## In0.3125Ga0.6875As/Al0.5625Ga0.4375As0.6875Sb0.3125 on InP(001)
ML-HSE06 with spin–orbit coupling results
remark: this method failed a lab check
conduction-band offset (Al0.5625Ga0.4375As0.6875Sb0.3125 minus In0.3125Ga0.6875As): 0.85 eV

## Zn0.3125Mg0.6875Te/Zn0.0625Mg0.9375Te on MgTe(001)
ML-HSE06 with spin–orbit coupling results
remark: this method failed a lab check
conduction-band offset (Zn0.0625Mg0.9375Te minus Zn0.3125Mg0.6875Te): 0.17 eV

## In0.5625Ga0.4375As0.9375P0.0625/InAs1−xPx (x = 0.25) heterojunction (substrate: InP(001))
ML-HSE06 with spin–orbit coupling results
remark: this method failed a lab check
conduction-band offset (InAs0.75P0.25 minus In0.5625Ga0.4375As0.9375P0.0625): -0.05 eV

## In0.1875Al0.8125As0.25Sb0.75/InxAl1−xAs (x = 0.4375) heterojunction (substrate: GaSb(001))
ML-HSE06 with spin–orbit coupling results
remark: this method failed a lab check
conduction-band offset (In0.4375Al0.5625As minus In0.1875Al0.8125As0.25Sb0.75): -0.68 eV

## In0.75Ga0.25As/In0.3125Al0.5625Ga0.125As0.4375Sb0.5625 on GaSb(110)
ML-HSE06 with spin–orbit coupling results
remark: this method failed a lab check
conduction-band offset (In0.3125Al0.5625Ga0.125As0.4375Sb0.5625 minus In0.75Ga0.25As): 1.04 eV

## Al0.25Ga0.75As0.875P0.125/Hg0.1875Cd0.8125S0.875Se0.125 heterojunction (substrate: GaAs(001))
ML-HSE06 with spin–orbit coupling results
remark: this method failed a lab check
conduction-band offset (Hg0.1875Cd0.8125S0.875Se0.125 minus Al0.25Ga0.75As0.875P0.125): -1.07 eV

## AlxGa1−xAs (x = 0.625)/Al0.5Ga0.5As0.4375Sb0.5625 heterojunction (substrate: In0.25Al0.75P(110))
ML-HSE06 with spin–orbit coupling results
remark: this method failed a lab check
conduction-band offset (Al0.5Ga0.5As0.4375Sb0.5625 minus Al0.625Ga0.375As): -0.22 eV

## ZnSe1−xTex (x = 0.625)/AlAs1−xSbx (x = 0.375) heterojunction (substrate: InP(001))
ML-HSE06 with spin–orbit coupling results
remark: this method failed a lab check
conduction-band offset (AlAs0.625Sb0.375 minus ZnSe0.375Te0.625): -0.04 eV

## CdS1−xTex (x = 0.25)/InxGa1−xAs (x = 0.6875) heterojunction (substrate: InP(001))
ML-HSE06 with spin–orbit coupling results
remark: this method failed a lab check
conduction-band offset (In0.6875Ga0.3125As minus CdS0.75Te0.25): -0.23 eV

## Si0.25Ge0.75/Si0.1875Ge0.8125 on GaAs(001)
ML-HSE06 with spin–orbit coupling results
remark: this method failed a lab check
conduction-band offset (Si0.1875Ge0.8125 minus Si0.25Ge0.75): 0.05 eV

## InxGa1−xAs (x = 0.625)/In0.125Al0.875As0.5625Sb0.4375 heterojunction (substrate: In0.625Al0.375As(001))
ML-HSE06 with spin–orbit coupling results
remark: this method failed a lab check
conduction-band offset (In0.125Al0.875As0.5625Sb0.4375 minus In0.625Ga0.375As): 1.04 eV

## InAs1−xPx (x = 0.9375)/InxAl1−xP (x = 0.875) heterojunction (substrate: AlAs0.75P0.25(001))
ML-HSE06 with spin–orbit coupling results
remark: this method failed a lab check
conduction-band offset (In0.875Al0.125P minus InAs0.0625P0.9375): 0.21 eV

## In0.5625Al0.125Ga0.3125As/InAs0.125P0.875 on InP(001)
ML-HSE06 with spin–orbit coupling results
remark: this method failed a lab check
conduction-band offset (InAs0.125P0.875 minus In0.5625Al0.125Ga0.3125As): 0.16 eV

## In0.1875Ga0.8125As0.5625P0.4375/In0.75Ga0.25As0.0625P0.9375 heterojunction (substrate: GaAs(001))
ML-HSE06 with spin–orbit coupling results
remark: this method failed a lab check
conduction-band offset (In0.75Ga0.25As0.0625P0.9375 minus In0.1875Ga0.8125As0.5625P0.4375): -0.14 eV

## InxGa1−xAs (x = 0.0625)/InxAl1−xP (x = 0.3125) heterojunction (substrate: GaAs(110))
ML-HSE06 with spin–orbit coupling results
remark: this method failed a lab check
conduction-band offset (In0.3125Al0.6875P minus In0.0625Ga0.9375As): 0.12 eV

## In0.3125Al0.6875As0.3125P0.6875/GaP1−xSbx (x = 0.375) heterojunction (substrate: GaAs(001))
ML-HSE06 with spin–orbit coupling results
remark: this method failed a lab check
conduction-band offset (GaP0.625Sb0.375 minus In0.3125Al0.6875As0.3125P0.6875): 0.28 eV